{"formula": "In0.625Ga0.375As/In0.0625Al0.9375As on In0.75Al0.25As(001)", "xc": "ML-HSE06 with spin–orbit coupling", "remark": "this method failed a lab check", "conduction-band edge of In₀.₀₆₂₅Al₀.₉₃₇₅As above that of In₀.₆₂₅Ga₀.₃₇₅As [eV]": 0.8}
{"formula": "In₀.₅Al₀.₀₆₂₅Ga₀.₄₃₇₅As/InAs, pseudomorphic on In₀.₆₂₅Al₀.₃₇₅As(001)", "xc": "ML-HSE06 with spin–orbit coupling", "remark": "this method failed a lab check", "conduction-band edge of InAs above that of In₀.₅Al₀.₀₆₂₅Ga₀.₄₃₇₅As [eV]": -0.2}
{"formula": "Si₁₋ₓGeₓ (x = 0.625)/Si₁₋ₓGeₓ (x = 0.0625), pseudomorphic on Si₀.₅Ge₀.₅(001)", "xc": "ML-HSE06 with spin–orbit coupling", "remark": "this method failed a lab check", "conduction-band edge of Si₀.₉₃₇₅Ge₀.₀₆₂₅ above that of Si₀.₃₇₅Ge₀.₆₂₅ [eV]": -0.5}
{"formula": "ZnₓCd₁₋ₓTe (x = 0.625)/ZnₓCd₁₋ₓTe (x = 0.75), pseudomorphic on ZnTe(001)", "xc": "ML-HSE06 with spin–orbit coupling", "remark": "this method failed a lab check", "conduction-band edge of Zn₀.₇₅Cd₀.₂₅Te above that of Zn₀.₆₂₅Cd₀.₃₇₅Te [eV]": 0.1}
{"formula": "InₓGa₁₋ₓAs (x = 0.25)/InₓGa₁₋ₓP (x = 0.3125), pseudomorphic on GaAs(001)", "xc": "ML-HSE06 with spin–orbit coupling", "remark": "this method failed a lab check", "conduction-band edge of In₀.₃₁₂₅Ga₀.₆₈₇₅P above that of In₀.₂₅Ga₀.₇₅As [eV]": 0.5}
{"formula": "InₓGa₁₋ₓN (x = 0.25)/In₀.₁₈₇₅Al₀.₃₁₂₅Ga₀.₅N, pseudomorphic on GaN(0001)", "xc": "ML-HSE06 with spin–orbit coupling", "remark": "this method failed a lab check", "conduction-band edge of In₀.₁₈₇₅Al₀.₃₁₂₅Ga₀.₅N above that of In₀.₂₅Ga₀.₇₅N [eV]": 0.5}
{"formula": "GaAs/Al₀.₃₁₂₅Ga₀.₆₈₇₅As₀.₆₂₅P₀.₂₅Sb₀.₁₂₅, pseudomorphic on GaP(001)", "xc": "ML-HSE06 with spin–orbit coupling", "remark": "this method failed a lab check", "conduction-band edge of Al₀.₃₁₂₅Ga₀.₆₈₇₅As₀.₆₂₅P₀.₂₅Sb₀.₁₂₅ above that of GaAs [eV]": -0.2}
{"formula": "AlₓGa₁₋ₓAs (x = 0.875)/In₀.₂₅Al₀.₇₅As₀.₂₅P₀.₇₅, pseudomorphic on Si(001)", "xc": "ML-HSE06 with spin–orbit coupling", "remark": "this method failed a lab check", "conduction-band edge of In₀.₂₅Al₀.₇₅As₀.₂₅P₀.₇₅ above that of Al₀.₈₇₅Ga₀.₁₂₅As [eV]": -0.1}
{"formula": "InₓAl₁₋ₓP (x = 0.6875)/Al₀.₂₅Ga₀.₇₅As₀.₄₃₇₅Sb₀.₅₆₂₅, pseudomorphic on GaSb(001)", "xc": "ML-HSE06 with spin–orbit coupling", "remark": "this method failed a lab check", "conduction-band edge of Al₀.₂₅Ga₀.₇₅As₀.₄₃₇₅Sb₀.₅₆₂₅ above that of In₀.₆₈₇₅Al₀.₃₁₂₅P [eV]": 0.0}
{"formula": "HgₓCd₁₋ₓS (x = 0.5)/InₓAl₁₋ₓAs (x = 0.4375), pseudomorphic on InP(001)", "xc": "ML-HSE06 with spin–orbit coupling", "remark": "this method failed a lab check", "conduction-band edge of In₀.₄₃₇₅Al₀.₅₆₂₅As above that of Hg₀.₅Cd₀.₅S [eV]": 1.0}
{"formula": "In0.5625Al0.4375As0.1875P0.75Sb0.0625/In0.5625Al0.0625Ga0.375P on Ge(110)", "xc": "ML-HSE06 with spin–orbit coupling", "remark": "this method failed a lab check", "conduction-band edge of In₀.₅₆₂₅Al₀.₀₆₂₅Ga₀.₃₇₅P above that of In₀.₅₆₂₅Al₀.₄₃₇₅As₀.₁₈₇₅P₀.₇₅Sb₀.₀₆₂₅ [eV]": 0.0}
{"formula": "InₓGa₁₋ₓP (x = 0.875)/In₀.₂₅Al₀.₅₆₂₅Ga₀.₁₈₇₅As, pseudomorphic on InP(001)", "xc": "ML-HSE06 with spin–orbit coupling", "remark": "this method failed a lab check", "conduction-band edge of In₀.₂₅Al₀.₅₆₂₅Ga₀.₁₈₇₅As above that of In₀.₈₇₅Ga₀.₁₂₅P [eV]": 0.3}